Rough figures, taken from calculations and perturbed at random

At the approximate HSE06 level, a nearest-neighbor pair of a C_O substitution and C replacing an O atom in α-quartz SiO2 shows a fixed-charge binding energy (q = -1) of 3.76 eV.
At the approximate HSE06 level, Ga on Zr's site next to N on O's site in monoclinic ZrO2 shows an energy released by the reaction Ga_Zr(-1) + N_O(-1) → Ga_Zr–N_O(-2) of 0.12 eV.
At the approximate HSE06 level, Na on Zn's site next to interstitial H in zinc-blende ZnS shows a fixed-charge binding energy (q = 0) of 0.99 eV.
At the approximate HSE06 level, La on Zr's site next to W on Hf's site in HfZrO4 [Pc] (an ordered alloy) shows a pair binding energy at total charge +2 of -0.05 eV.